Machine-learning estimates, not calculations

Ga$_{2}$AsP(112) [zincblende (110)]/Cu$_{3}$VS$_{4}$(110) interface; ML-estimated r²SCAN+rVV10; work of separation per unit area: 1.01 J/m²
Mg(0001)/ZrO2-terminated cubic perovskite-type BaZrO$_{3}$(001); ML-estimated r²SCAN+rVV10 (remark: this method failed a lab check: a work of adhesion's change between two substrates); interface separation energy: 0.71 J/m²
Hf(0001)/thortveitite-type Sc$_{2}$Si$_{2}$O$_{7}$(110); ML-estimated r²SCAN+rVV10 (remark: this method failed a lab check: a work of adhesion's change between two substrates); interface separation energy: 1.56 J/m²
Tm(0001)/RbH(100) interface; ML-estimated r²SCAN+rVV10 (remark: this method failed a lab check: work of separation); work of separation per unit area: 0.97 J/m²